README: all listed values are machine-learned estimates of what the stated method would give and should not be cited as calculations or measurements. Some random noise has been added.

Method: surrogate HSE06 hybrid DFT; property: binding energy Eb (neutral pair from neutral constituents, energy cost of separating the pair); structure: Fe on Hf's site next to Se on O's site in HfO2 (Pca21); value: 2.10 eV.
Modelling Sr on Cd's site next to interstitial Zr in zinc-blende CdTe (F-43m) with surrogate HSE06 hybrid DFT, one finds that the binding energy (positive = bound) for neutral defects is 0.4 eV.
In the case of a defect pair of an O vacancy defect and Pd on the Zr site in tetragonal zirconium(IV) silicate (ZrSiO<sub>4</sub>) (I4<sub>1</sub>/amd, no. 141), the binding energy for neutral defects (> 0 is attractive) from surrogate HSE06 hybrid DFT is 5.25 eV.
Note that the surrogate HSE06 hybrid DFT binding energy (neutral pair from neutral constituents, positive if bound) for a N interstitial defect neighboring a Cu interstitial defect in 4H-carborundum is 2.3 eV.
Next is the C_Sr–Se_O center in antiferrodistortive TiSrO3, where surrogate HSE06 hybrid DFT puts the association energy (neutral defects, energy released on pairing) at 1.5 eV.
